# A fitted model's guesses for materials that may not exist

Ni2Pd2Fe(105) [I4/mmm] / ML-r²SCAN / electron work function: 4.82 eV
Zr3Pd2CuIn2Ge(001) [Amm2] / ML-r²SCAN / electron work function: 4.18 eV